compound; theory; conduction band offset of AlAs with respect to Ba₂MgWO₆ [eV]
cubic AlAs(110) on a cubic Ba₂MgWO₆(111) substrate; ML-r2SCAN+rVV10 with HSE06 band edges; -0.64